Estimated by a model fitted to DFT

With surrogate r2SCAN+rVV10, we obtain for a cubic SrS (100)/tetragonal CdZnTe2 (112) [zincblende (110)] junction a work of separation of 0.3 J/m².
With surrogate r2SCAN+rVV10, we obtain for a cubic Mo3Si (100)/hexagonal LaZn5 (11-21) junction a work of separation of 3.8 J/m².